Surrogate-model predictions for materials that may not exist:

In2GeSe (space group I-42d), (110) surface by an ML model of the study of adsorption in HSE06 (starting from r2SCAN's structures) → E_ads(H) from HSE06 0.26 eV
C₁₈H₁₂Br₂N₂Pd (space group P1̄, No. 2) by ML-r2SCAN+D4 → compression modulus 11.9 GPa